This document contains no calculations or measurements, only machine-learned estimates of what each named method would give. Some random noise has been added.

Modelling the Mo_i defect at the buried interface of chromium-covered silicon(111) (remark: an idealized interface) with surrogate r2SCAN, one finds that the minimum segregation energy (interface minus semiconductor interior, at the most favourable site) is -3.4 eV.
For the interface segregation energy (referenced to the dopant inside the semiconductor, negative if the best interface site attracts it) for Al at an interstitial site at the interface between scandium trialuminide and silicon(110) (remark: an idealized interface), the surrogate r2SCAN value is -2.9 eV.
Applied to S occupying one Si site placed at the titanium monoboride-on-silicon(001) interface (remark: an idealized interface), surrogate r2SCAN gives the interfacial segregation energy as -3.0 eV.
The surrogate r2SCAN functional places the dopant segregation energy for an interface between magnesium and germanium(001) containing substitutional Be (remark: an idealized interface) at -0.4 eV.
System: titanium monoantimonide on silicon(001) with a single Be atom replacing Si at the interface (remark: an idealized interface); functional: surrogate r2SCAN; dopant segregation energy (best interface site relative to the semiconductor interior, negative if the interface is preferred): -2.4 eV.
The predicted energy of segregation (dopant at the optimal interface site minus dopant in the semiconductor) for the C_i defect at the YIn/germanium(110) interface (remark: an idealized interface), using surrogate r2SCAN, is about -2.32 eV.
Within the surrogate r2SCAN approximation, the segregation energy for the In-on-Si substitution at an interface site in the Ni$_4$B$_3$/silicon(001) stack (remark: an idealized interface) takes the value about -1.1 eV.
Checked the surrogate r2SCAN segregation energy (energy change on moving the dopant from inside the semiconductor to its most stable interface site) for a substitutional Bi atom at the interface between gold and silicon(111) (remark: an idealized interface) and got about -1.6 eV.
Method: surrogate r2SCAN; property: segregation energy per atom (most stable interface position minus a position inside the semiconductor); structure: an extra Sc atom between lattice sites at the junction of Sc$_{0.9}$Si$_{0.1}$O$_{1.55}$ and germanium(001) (remark: an idealized interface; a learned potential made the glass); value: -6.25 eV.
Next is a single Sn atom replacing Si placed at the dinickel boride (relaxed from COD 1511265)-on-silicon(001) interface (remark: an idealized interface), where surrogate r2SCAN puts the energy of segregation (dopant at the optimal interface site minus dopant in the semiconductor) at 0.2 eV.
According to surrogate r2SCAN, the dopant segregation energy for an extra Na atom between lattice sites in the interfacial region of lanthanum disilicide (ThSi2 type)/germanium(001) (remark: an idealized interface) equals -1.5 eV.
Checked the surrogate r2SCAN interface segregation energy (referenced to the dopant inside the semiconductor, negative if the best interface site attracts it) for substitutional In at the junction of scandium tantalate and silicon(001) (remark: an idealized interface; a learned potential made the glass) and got -0.10 eV.
Surrogate r2SCAN predicts the interface segregation energy (referenced to the dopant inside the semiconductor, negative if the best interface site attracts it) for interstitial B at the interface that SiGe(001) forms with rhodium (remark: an idealized interface) to be -3.7 eV.
The surrogate r2SCAN prediction for the dopant segregation energy (positive if the dopant prefers the semiconductor interior to every interface site) of an extra Mn atom between lattice sites in the interfacial region of TaV$_2$ (relaxed from COD 1527465)/silicon(110) (remark: an idealized interface) is about -4.1 eV.
For reference, the surrogate r2SCAN interfacial dopant segregation energy for Ti at an interstitial site at the silicon(001) face beneath a layer of HfGe (remark: an idealized interface) is -3.5 eV.
Result for Sc at an interstitial site at the tungsten disilicide (MoSi2 type)/SiGe(110) interface (remark: an idealized interface), surrogate r2SCAN level, interface segregation energy (lowest-energy interface site minus semiconductor bulk site): -2.0 eV.
For the segregation energy (final minus initial energy as the dopant leaves the semiconductor interior for the best interface site) for substitutional Mg sitting between the Ta$_{0.8}$Zr$_{0.2}$O$_{2.4}$ film and the SiGe$_3$(001) surface (remark: an idealized interface; a learned potential made the glass), the surrogate r2SCAN value is -2.0 eV.
Within surrogate r2SCAN, the best-site segregation energy for Te occupying one Si site sitting between the tungsten disilicide film and the silicon(001) surface (remark: an idealized interface) comes to -1.92 eV.
